Surrogate-model predictions

zincite (ZnO), Li_Zn-Nb_Zn complex; surrogate HSE06; binding energy for E_F pinned at mid-gap: 1.53 eV
α-quartz SiO2, K_i-K_i pair; ML-estimated HSE06; binding energy (positive if they attract) (Fermi level at the valence band's top): -0.95 eV
monoclinic HfO2, Be substituting for Hf and substitutional Ba on the Hf site side by side; ML-predicted HSE06; charge-conserving binding energy for Ba_Hf(0) + Be_Hf(0) → Ba_Hf–Be_Hf(0): 2.59 eV
cubic Sc2O3 in Ia-3, F_i defect directly beside Mg occupying one Sc site; ML-estimated HSE06; binding energy of the -1 complex: 0.34 eV
w-AlN, interstitial Ni beside Fe in place of one Al atom; ML-HSE06; binding energy when E_F lies at the conduction band's bottom: 0.65 eV
InGaZnO4 in P2/m, substitutional Si on the In sublattice beside Mg in place of one Zn atom, an ordered alloy; estimated HSE06; stabilization energy of the pair in Mg_Zn(0) + Si_In(+1) → Mg_Zn–Si_In(+1): 0.08 eV
monoclinic ZrO2, one Fe atom in place of a host Zr atom and a vacant Zr site on neighbouring sites; surrogate HSE06; complex binding energy with E_F at the conduction band's bottom: -1.2 eV
alpha-Al2O3, W atom occupying an Al site beside C substituting for Al; ML-predicted HSE06; binding energy (positive if they attract) (C_Al(+1) + W_Al(+3) → C_Al–W_Al(+4)): 0.13 eV
wurtzite GaN in P63mc, extra Li atom between lattice sites adjacent to Cl occupying one N site; ML-predicted HSE06; energy lowering upon pairing, Cl_N(0) + Li_i(+1) → Cl_N–Li_i(+1): 0.22 eV
β-Ga2O3, complex of a Ta_Ga substitution and a Zn_Ga substitution; ML-HSE06; binding energy of the complex formed via Ta_Ga(+1) + Zn_Ga(-1) → Ta_Ga–Zn_Ga(0): 0.56 eV
anatase TiO2 in I41/amd, nearest-neighbor pair of substitutional yttrium on the titanium sublattice and germanium at a titanium site; ML-HSE06; binding energy at E_F = the conduction band's bottom: 0.04 eV